# Values estimated by a neural network for materials that may not exist (not first-principles results)

At the ML-optB86b-vdW level, LiCu2Te2 in P-3m1 shows a magnetization M of 0.000 Bohr magnetons per atom.

At the ML-r2SCAN level, Ag4 Br1 F15 K4 in Cm shows a magnetization M of 0.000 Bohr magnetons per atom.

At the ML-r2SCAN level, Ca1 F7 Mo1 Zn1 in P2_1/c shows a magnetization M of 0.058 Bohr magnetons per atom.

According to ML-r2SCAN, Dy1 O7 P2 Rb1 in P2_1/c (remark: 4f moments left out) has a magnetization M of 0.000 Bohr magnetons per atom.